Neural-network predictions for materials that may not exist (not first-principles results).

Si2B3H6I3O10 in P21/m by ML-r2SCANh -> ε_∞ 2.8
VPd2 on InP(110) by ML-r2SCAN with HSE06 band edges (remark: this method failed a lab check) -> barrier height Φ_Bn 0.4 eV
Nb3Au2/β-Ga2O3(100) Schottky contact by ML-DFT (r2SCAN) -> interfacial energy γ -0.3 J/m^2
crystalline Nb3Ta on a-ZrO2, with 2 interfacial O atoms per nm² by ML-DFT (r2SCAN) (remark: a learned potential made the glass; this method failed a lab check) -> Φ_m,eff 3.7 eV
Dy/ZnO(000-1) Schottky contact by ML-DFT (r2SCAN) -> interfacial energy γ -7.1 J/m^2
tetragonal BaCuSnP in P4/nmm, (111) surface by ML-DFT (r2SCAN) -> surface formation energy 0.5 J/m^2
rhombohedral zinc tin trioxide in R3c, N at the O position by ML-r2SCAN with HSE06 band edges (remark: further charges may be stable) -> (0/+1) charge transition level above the VBM 1.0 eV
non-crystalline Te0.58Se0.42 by ML-r2SCAN+rVV10 (remark: a learned potential made the glass) -> gravimetric density 5.3 g/cm³
SiO2(111) (α-cristobalite type)/Pb(111) interface by ML-r2SCAN+rVV10 with HSE06 band edges -> barrier height Φ_Bn 4.6 eV
triclinic Ru11HSeO47 in P1 by ML-optB86b-vdW -> formation energy from the elements -0.7 eV per atom
CaGe2/SiGe(001) Schottky contact by ML-r2SCAN with HSE06 band edges (remark: this method failed a lab check) -> barrier height Φ_Bn 0.5 eV
a-SiO2/a-HfO2 heterostructure with a ternary oxide interlayer of 75 cation% Pr and 25 cation% Ga by ML-DFT (r2SCAN) (remark: a learned potential made the glass; this method failed a lab check; the HfO2 is largely crystalline) -> ΔV_T -0.49 V
Sr24Nb15SbO64 in R3m by ML-hybrid DFT (HSE06) -> estimated band gap E_g 5.5 eV
GaAs/InAlAs (In content 31.25%) heterojunction (substrate: GaP(001)) by ML-HSE06+SOC (remark: this method failed a lab check) -> ΔE_v (first layer relative to the second layer) 0.3 eV
Cu15TaNb4S20 in R3m, (01-15) surface by ML-r2SCAN+rVV10 -> ionization potential 5.0 eV
In0.0625Al0.9375As0.25Sb0.75/GaSb heterojunction (substrate: InAs(001)) by ML-HSE06+SOC (remark: this method failed a lab check) -> ΔE_v (first layer relative to the second layer) -0.5 eV
hexagonal Zr3GeC2 in P63/mmc by ML-DFT (r2SCAN) -> formation energy from the elements -1.0 eV per atom
trigonal Ni2Ti2Ge in P-3m1, (0001) surface by ML-DFT (r2SCAN) -> r²SCAN adsorption energy of O -1.8 eV
rhombohedral IrIn2GeO6 in R3, (01-12) surface by ML-DFT (r2SCAN) -> surface formation energy 0.9 J/m^2
cubic Zn5Ni3 in Im-3m, neutral Zn monovacancy, Zn-rich chemical potentials by ML-DFT (r2SCAN) -> E_f 1.1 eV
monoclinic NaYMgMoO6 in P21 by ML-DFT (r2SCAN) -> ε_∞ 4.3
monoclinic La2Mg3N4 in P21/c by ML-DFT (r2SCAN) -> hole effective mass 1.7 mₑ
tetragonal BeSe2 in P-421m by ML-hybrid DFT (HSE06) (remark: without LO-TO splitting) -> top zone-centre optical mode 543 cm^-1
orthorhombic Eu2Ga2Co4Si7Ge in Immm by ML-DFT (r2SCAN) -> formation energy from the elements -0.5 eV per atom